Learned estimates of DFT results for materials that may not exist (not first-principles results):

Task: estimate the ML-r2SCAN+rVV10 result for amorphous Sr85H15 at 2.107 g/cm³ (remark: a learned potential made the glass).
Answer: tensile modulus 22 GPa